Estimates, from a fitted model

For each compound: ML-estimated transverse sound velocity [km/s]; ML-estimated modulus of rigidity [GPa]; ML-estimated Debye temperature Θ_D [K]
TiCoO: 3.9 93 544
CsK2Mn3P4FO14: 2.9 30.6 408
CaMg2P2: 4.3 43.1 470
AgHgInSe3: 1.4 13.8 154
NdCrFe: 1.9 24.0 224
ordered K2Te0.5Se2.5: 1.7 10.2 178
TiBeNi2As2: 3.2 68 403
cobalt(III) oxide: 4.2 113 619
Ba0.3Rb0.7: 0.9 1.34 65.9